Estimates, from a fitted model

Columns: ML-estimated elastic constant C12 [GPa]; ML-estimated enthalpy of formation [eV/atom]
Mn2.43Co0.047Fe0.423Ca0.12Al1.98Si3O12 [Ia-3d] | 110 -2.9
CaH2S2 | 20 -1.1
Mo5SiC2 | 200 -0.23
Mo3Cu | 150 0.07
Fe0.92Pt0.08 | 140 -0.03
La0.65Y0.35Ni5 | 110 -0.28
RbNaMoO4 | 25 -2.2
Cd0.93Zn0.07O2H2 | 49 -1.2
Ni2.92Rh0.08C | 180 0.01
Na2AlGeF9 | 28 -3.2
GaAgTe0.1S1.9 | 55 -0.62
Sr3Si | 15 -0.31
Ba0.17Bi1.83CuO4 [I4/mmm] | 53 -1.3
Pt0.98Cu0.02 | 250 0.03
Ag5Si3 | 79 0.08
Pb2NBr | 30 -0.26
B4Pd | 110 -0.14
calcium(I) chloride | 11 -2.1
TbAl3 | 49 -0.46
sulfur(IV) chloride | 3.8 -0.30
LiSe | 22 -1.0
LiTm [Pm-3m] | 27 0.02
Nb0.76Ta0.24 | 130 -0.05
DyTc2 | 140 -0.19